Neural-network predictions for known or invented materials (not first-principles results).

Task: estimate the ML-DFT (r2SCAN) result for MgNi₂Al₂(101) (P4/mbm, no. 127).
Answer: vacuum work function 4.1 eV

Q: What does ML-r²SCAN+rVV10 give for KCu4Ge2 (R-3m)?
A: The heat of formation is 0.0 eV/atom.

Task: estimate the ML-r²SCAN with HSE06 band edges result for a magnesium-on-aluminum substitution (Mg_Al) in zinc aluminate (Fd3̄m, no. 227) (remark: further charges may be stable).
Answer: charge-state transition level (-1/0) referenced to the VBM 1.2 eV

Q: What does ML-hybrid DFT (HSE06) give for sulfur on the boron site (S_B) in BaB₂S₄ (Cccm, no. 66) (remark: further charges may be stable)?
A: The charge-state transition level (-1/0) referenced to the VBM is 1.5 eV.